# Approximate values from a learned model for materials that may not exist (not simulated directly)

ML-r2SCAN+rVV10 gives Ag1 In1 Mg2 Se4 (Pmn2$_{1}$, No. 31) a vibrational free energy (100 K) of 22.0 meV/atom.
ML-r2SCAN+rVV10 predicts that Bi1 Li4 Rb2 Sb1 (Pmm2, No. 25) has a vibrational free energy (100 K) of 24.9 meV/atom.
ML-r2SCAN+rVV10 gives Ba3 Mn1 Se5 (I4/mcm, No. 140) a vibrational free energy (100 K) of 12.5 meV/atom.
ML-r2SCAN+U gives Cu1 F8 Mn1 Na2 (C2/m, No. 12) a vibrational free energy (100 K) of 49.8 meV/atom.
ML-r²SCAN gives Ca2 N2 Ni1 (I4/mmm, No. 139) a vibrational free energy (100 K) of 54.8 meV/atom.
ML-r2SCAN+rVV10 gives Ba1 Cd1 Hf1 S9 Sc2 Te4 (Ama2, No. 40) a vibrational free energy (100 K) of 26.7 meV/atom.
ML-r2SCAN+rVV10 gives Ca6 Co3 Mo3 Te3 Zr1 (C2, No. 5) a vibrational free energy (100 K) of 24.4 meV/atom.
ML-r2SCAN+rVV10 predicts that Cl5 Ho1 Na2 (R-3, No. 148) has a vibrational free energy (100 K) of 21.1 meV/atom.
ML-r²SCAN gives Ag2 Au1 S4 Sb1 (Pmn2$_{1}$, No. 31) a vibrational free energy (100 K) of 20.4 meV/atom.
ML-r2SCAN+rVV10 predicts that ordered Cd$_{0.2}$Mg$_{0.8}$Te$_{0.8}$Se$_{0.2}$ (Imm2, No. 44) has a vibrational free energy (100 K) of 21.0 meV/atom.
ML-r²SCAN predicts that Al9 Ca3 In7 Mg7 O34 (P1, No. 1) has a vibrational free energy (100 K) of 73.3 meV/atom.
ML-r²SCAN gives Ca5SeS4 (C2/m) a vibrational free energy (100 K) of 32.8 meV/atom.